Calculated results with some random noise added

Within approximate HSE06, N on the As site next to a V_Ga vacancy in zinc-blende GaAs (F-43m) (remark: v_Ga can rearrange into a lower defect) is found to have a binding energy of the complex formed via N_As(0) + v_Ga(-1) → N_As–v_Ga(-1) of 0.58 eV.